Q: What does ML-DFT (r2SCAN) give for amorphous tantalum scandium oxynitride (Sc/(Ta+Sc) = 0.16, N/(N+O) = 0.22) (remark: a learned potential made the glass)?
A: The formation energy is -2.46 eV atom⁻¹.

Q: What does ML-DFT (r2SCAN) give for SiO2/HfO2 (amorphous, oxide dipole layer with Ca/Ti = 50/50) (remark: a learned potential made the glass; this method failed a lab check; the HfO2 is largely crystalline)?
A: The threshold-voltage change (ΔVTH) is -0.442 V.

Task: estimate the ML-DFT (r2SCAN) result for Zr3Hf on a-ZrO2 (remark: a learned potential made the glass; this method failed a lab check).
Answer: Φm,eff 3.71 eV

Q: What does an ML model of a dielectric-dependent hybrid with spin–orbit coupling give for Ba0.5Ca0.5Sn0.5Ti0.5O3/K0.5Ag0.5Ta0.5Nb0.5O3 on LaScO3(001) (remark: this method failed a lab check)?
A: The CBO (K0.5Ag0.5Ta0.5Nb0.5O3 relative to Ba0.5Ca0.5Sn0.5Ti0.5O3) is -1.23 eV.

Q: What does ML-r2SCAN+rVV10 with HSE06 band edges give for P63/mmc ZrNi3(10-10) on P42/mnm GeO2(100), fit 2 (remark: this method failed a lab check)?
A: The Schottky barrier to the conduction band is -0.03 eV.

Task: estimate the ML-DFT (r2SCAN) result for monoclinic Ca2PtAlO6 (space group No. 14).
Answer: estimated energy band gap 0.00 eV

Task: estimate the ML-r2SCAN+U result for Y2CrRuO7 (space group Imma) (at 300 K).
Answer: phonon thermal conductivity of the isotopically pure crystal 4.4 W/m·K

Task: estimate the ML-r2SCAN+rVV10 with HSE06 band edges result for Cu(111) in contact with CaTiO3(100) (orthorhombic perovskite structure).
Answer: Schottky barrier to the conduction band 0.21 eV

Task: estimate the ML-HSE06 with spin–orbit coupling result for the junction between ZnS and Al0.3125Ga0.6875As0.5P0.5, strained to Ge (110) (remark: this method failed a lab check).
Answer: VBO (ZnS relative to Al0.3125Ga0.6875As0.5P0.5) -1.18 eV

Q: What does ML-DFT (r2SCAN) give for monoclinic Li3InSb5 (space group No. 12)?
A: The heat of formation is -0.27 eV atom⁻¹.

Task: estimate the ML-r2SCAN+rVV10 result for the ML GaS/Pt(111) interface.
Answer: rigid work of separation 0.82 J/m²

Q: What does ML-r2SCAN+rVV10 give for the SrAs(10-10) (P-62m)/ZnO(0001)B (P6_3mc) interface, lattice match 2 (remark: this method failed a lab check)?
A: The separation work is 2.00 J/m².

Task: estimate the ML-hybrid DFT (HSE06) result for monoclinic Ca4Mg[B4O6(OK)6](CO3)2 (space group No. 12).
Answer: electronic contribution to the dielectric constant 2.55

Task: estimate the ML-DFT (r2SCAN) result for the (0001) surface of rhombohedral La4ScGaAl2O12 (space group No. 148).
Answer: γ_surf 1.49 J/m²

Q: What does ML-hybrid DFT (HSE06) give for tetragonal Rb4Li2SnO5 (space group No. 107)?
A: The estimated energy band gap is 3.82 eV.

Task: estimate the ML-r2SCAN+rVV10 result for KLi2Sb (space group Pmmn).
Answer: estimated energy band gap 1.27 eV